Formula	Method	Remark	Result
amorphous Zn0.6Ti0.4O1.97N0.22 on monolayer MoSe2	ML-r2SCAN with hybrid band edges	a learned potential made the glass; this method failed a lab check	conduction-edge offset (Zn0.6Ti0.4O1.97N0.22 minus MoSe2) 0.95 eV
amorphous Nb0.6Sc0.4O1.8N0.2 on Si3Ge	ML-r2SCAN with hybrid band edges	a learned potential made the glass; this method failed a lab check	conduction-edge offset (Nb0.6Sc0.4O1.8N0.2 minus Si3Ge) 0.47 eV